Predictions of a model fitted to DFT for materials that may not exist.

Calculations on the Pt3W (10-12) surface [P-6m2] with ML-r2SCAN yield a work function of 5.12 eV.

With ML-r2SCAN, we obtain for the Ir3Os2Si (10-11) surface [R-3m] a work function of 5.14 eV.

Calculations on the Al7Cr4Sc3 (100) surface [C2/m] with ML-r2SCAN yield a work function of 3.92 eV.

Calculations on the FeHf15N8 (101) surface [Imm2] with ML-r2SCAN yield a work function of 3.62 eV.

With ML-r2SCAN, we obtain for the (100) surface of Zr4TaN5 [C2/m] a work function of 2.30 eV.

Calculations on the (100) surface of InVIr2 [Fm-3m] with ML-r2SCAN yield a work function of 4.34 eV.

Calculations on the (100) surface of Pt6MgTh [Fm-3m] with ML-r²SCAN+rVV10 yield a work function of 4.58 eV.

Calculations on the (100) surface of Ta3N4 [Amm2] with ML-r2SCAN yield a work function of 3.80 eV.